Surrogate-model predictions

We ran ML-HSE06 on As on Hf's site next to La on Hf's site in monoclinic HfO2 in P21/c (remark: shallow levels aren't counted) and found that its (+/2+) thermodynamic transition level above the valence band edge is 0.22 eV.

We ran surrogate HSE06 on the selenium-tellurium pair (Se_O–Te_O) in quartz (silica) in P3₂21, no. 154 (remark: shallow levels aren't counted) and found that its (0/+) thermodynamic transition level above the valence band edge is 2.38 eV.